{"compound": "Na6Bi3SbTe6S3", "space_group": "I-4, No. 82", "method": "ML-r2SCANh", "predicted Eg [eV]": 1.61}
{"compound": "film of MoSe2(0001) on BaS(100)", "method": "ML-r2SCAN+rVV10 with HSE06 band edges", "valence band step from BaS to MoSe2 [eV]": 0.01}
{"compound": "monolayer SnS on Ru(0001)", "method": "ML-r2SCAN+rVV10", "energy per unit area to separate the interface into unrelaxed slabs [J/m^2]": 2.34}
{"compound": "film of ScAl3C3(10-12) on Cu3VS4(110)", "method": "ML-r2SCAN+rVV10 with HSE06 band edges", "valence band step from Cu3VS4 to ScAl3C3 [eV]": 1.06}
{"compound": "Ag4HgGe2S7", "space_group": "Cc, No. 9", "system": "Tb_{Hg} center", "method": "ML-r2SCAN with HSE06 band edges", "remark": "further charges may be stable; 4f levels left out", "transition level ε(+/0) measured from the VBM [eV]": 1.60}
{"compound": "HfSiS contact to 1L-h-BN", "method": "ML-r2SCAN+rVV10 with HSE06 band edges", "remark": "this method failed a lab check", "n-SBH [eV]": 3.63}
{"compound": "Ba3Si2B6O16 (01-1)", "space_group": "P-1, No. 2", "system": "from the bulk band edges", "method": "ML-HSE", "ionisation energy [eV]": 7.37}
{"compound": "intermetallic Zr2Ga", "space_group": "I4/mcm, No. 140", "method": "ML-r²SCAN", "ħω_p [eV]": 4.02}
{"compound": "PaVO5", "space_group": "C2/c", "system": "(010) surface", "method": "ML-r²SCAN", "ionisation energy [eV]": 7.98}
{"compound": "a-SiNH (atomic ratio Si:N:H = 39:24:37, 2.243 g/cm3)", "method": "ML-r2SCAN+rVV10", "remark": "a learned potential made the glass", "formation energy per atom [eV atom⁻¹]": -0.39}
{"compound": "InSe (indium selenide)", "space_group": "P6_3/mmc, No. 194", "system": "H_{i} center", "method": "an ML model of the study of a defect (r2SCAN+rVV10, against HSE06's band edges)", "remark": "further charges may be stable", "E_f(defect) at EF = (EV + EC)/2 for the most favorable chemical potentials [eV]": 1.68}
{"compound": "Ba2CuS3 (barium copper sulfide)", "space_group": "Immm, No. 71", "method": "ML-r2SCAN+rVV10", "ħω_p [eV]": 2.12}
{"compound": "Cd5V3O(PO4)6", "space_group": "C2/c, No. 15", "method": "ML-HSE", "high-frequency dielectric constant": 3.23}
{"compound": "SrCuScSe2S", "space_group": "Cmcm", "method": "ML-r²SCAN", "static relative permittivity": 18.1}
{"compound": "stack of two Ta4Co2PdSe12 monolayers", "method": "ML-r2SCAN+rVV10", "remark": "this method failed a lab check", "ideal work of separation [J/m^2]": 0.340}
{"compound": "Li2CeMoO6 (lithium cerium molybdenum oxide)", "space_group": "P1, No. 1", "method": "ML-r2SCAN+rVV10", "ΔEf [eV atom⁻¹]": -2.66}
{"compound": "GaAs0.1875Sb0.8125/GaAs0.0625Sb0.9375 on GaSb(001)", "method": "ML-HSE06 + SOC", "remark": "this method failed a lab check", "valence band step from GaAs0.0625Sb0.9375 to GaAs0.1875Sb0.8125 [eV]": -0.01}
{"compound": "SnBr4·5H2O", "space_group": "C2/c", "method": "ML-HSE", "predicted Eg [eV]": 3.64}
{"compound": "SrZrO3/NaSbO3, (001) orientation, at the in-plane lattice constant of Ba0.5Ca0.5SnO3", "method": "an ML model of a dielectric-dependent hybrid + SOC", "remark": "this method failed a lab check", "conduction band step from SrZrO3 to NaSbO3 [eV]": -3.25}
{"compound": "Sr2OTe", "space_group": "Pmmn, No. 59", "method": "ML-r²SCAN", "Tr(κL)/3 of the isotopically pure material at 300 K (BTE, r2SCAN functional) [W m-1 K-1]": 3.2}
{"compound": "La0.5Y0.5ScO3/KNbO3, (001) orientation, at the in-plane lattice constant of Ba0.5Sr0.5TiO3", "method": "an ML model of a dielectric-dependent hybrid + SOC", "remark": "this method failed a lab check", "conduction band step from La0.5Y0.5ScO3 to KNbO3 [eV]": -3.38}
{"compound": "ordered Sr2.5Ca0.5Au", "space_group": "I4/mcm, No. 140", "method": "ML-r²SCAN", "predicted Eg [eV]": 0.00}
{"compound": "LaSr3N3", "space_group": "Pc", "method": "ML-r2SCAN+rVV10", "ΔEf [eV atom⁻¹]": -0.96}
{"compound": "C16H18O2 (001)", "space_group": "C2/c, No. 15", "method": "ML-r2SCAN+rVV10", "ionisation energy [eV]": 4.99}